Estimates for ideal, clean interfaces

Task: estimate the estimated r2SCAN+rVV10 result for Fm-3m SrTe(100) on Fm-3m CdO(100).
Answer: work of separation 0.76 J/m²

Q: What does estimated r2SCAN+rVV10 give for a film of Ag$_2$F(10-10) [P-3m1] on ZnGa$_2$Te$_4$(001) [I-4] (remark: this method failed a lab check: work of separation)?
A: The work of separation is 1.29 J/m².

Q: What does estimated r2SCAN+rVV10 give for a film of Pt$_3$Si(10-1) [C2/m] on LaCuOS(102) [P4/nmm] (remark: this method failed a lab check: work of separation)?
A: The work of separation is 1.56 J/m².

Task: estimate the estimated r2SCAN+rVV10 result for a film of VNi$_3$(101) [I4/mmm] on PtIn$_2$(111) [Fm-3m].
Answer: work of separation 3.23 J/m²

Task: estimate the estimated r2SCAN+rVV10 result for Cu(111) on Sr-ended SrSnO3(010) (orthorhombic perovskite structure) (remark: this method failed a lab check: a work of adhesion's change between two substrates).
Answer: work of separation 1.07 J/m²

Q: What does estimated r2SCAN+rVV10 give for R3m NiS(02-21) on R-3m Bi2GeTe4(0001) (remark: this method failed a lab check: work of separation)?
A: The work of separation is 0.34 J/m².

Q: What does estimated r2SCAN+rVV10 give for P63/mmc Mg(0001) on I4/m Ga2Te5(101) (remark: this method failed a lab check: work of separation)?
A: The work of separation is 0.93 J/m².

Q: What does estimated r2SCAN+rVV10 give for a film of Cu$_3$Ge(001) [Pmmn] on TiB$_2$(0001) [P6/mmm]?
A: The work of separation is 4.37 J/m².

Task: estimate the estimated r2SCAN+rVV10 result for a film of Ge$_3$N$_4$(10-10) [P31c] on InGaAs$_2$(112) [P-4m2] [zincblende (110)].
Answer: work of separation 1.62 J/m²

Q: What does estimated r2SCAN+rVV10 give for a film of ScPt(110) [Pm-3m] on NiSi$_2$(110) [Fm-3m]?
A: The work of separation is 2.55 J/m².

Q: What does estimated r2SCAN+rVV10 give for a film of ZnAs$_2$(100) [P2$_1$/c] on AlP(110) [F-43m]?
A: The work of separation is 0.49 J/m².

Task: estimate the estimated r2SCAN+rVV10 result for a film of ScB$_{12}$(110) [Fm-3m] on TiIr$_3$(110) [Pm-3m].
Answer: work of separation 4.92 J/m²

Q: What does estimated r2SCAN+rVV10 give for a film of LaMg$_3$(100) [Fm-3m] on ScGe(111) [Cmcm]?
A: The work of separation is 1.58 J/m².

Task: estimate the estimated r2SCAN+rVV10 result for a film of LaS(100) [Fm-3m] on PbSe(110) [Fm-3m] (remark: this method failed a lab check: work of separation).
Answer: work of separation 0.97 J/m²

Q: What does estimated r2SCAN+rVV10 give for a film of Cu(111) [Fm-3m] on Nb$_3$Te(111) [Pm-3n]?
A: The work of separation is 3.31 J/m².

Q: What does estimated r2SCAN+rVV10 give for a film of VH$_2$(110) [Fm-3m] on YAlO$_3$(100) [Pnma] (remark: this method failed a lab check: work of separation)?
A: The work of separation is 1.76 J/m².

Q: What does estimated r2SCAN+rVV10 give for a film of SnO$_2$(100) [P4$_2$/mnm] on AuI(001) [P4$_2$/ncm]?
A: The work of separation is 0.26 J/m².

Q: What does estimated r2SCAN+rVV10 give for a film of Sn(101) [I4$_1$/amd] on YI$_3$(0001) [R-3] (remark: this method failed a lab check: work of separation)?
A: The work of separation is 0.22 J/m².

Q: What does estimated r2SCAN+rVV10 give for a film of FeNi$_3$(100) [Pm-3m] on LaBi(100) [Fm-3m]?
A: The work of separation is 2.12 J/m².

Task: estimate the estimated r2SCAN+rVV10 result for Cmcm HfGe2(010) on Fm-3m MgO(100) (remark: this method failed a lab check: work of separation).
Answer: work of separation 0.67 J/m²

Task: estimate the estimated r2SCAN+rVV10 result for a film of Ta(100) [Im-3m] on Ti$_3$AlN(110) [Pm-3m].
Answer: work of separation 4.56 J/m²

Task: estimate the estimated r2SCAN+rVV10 result for P63/mmc Sr(0001) on I4/mmm Bi2O2Te(101) (remark: this method failed a lab check: work of separation).
Answer: work of separation 1.82 J/m²

Q: What does estimated r2SCAN+rVV10 give for a film of SrMg$_2$Sb$_2$(0001) [P-3m1] on CuI(110) [F-43m]?
A: The work of separation is 0.53 J/m².

Task: estimate the estimated r2SCAN+rVV10 result for a film of B$_{13}$C$_2$(01-12) [R-3m] on MgAu(110) [Pm-3m].
Answer: work of separation 2.36 J/m²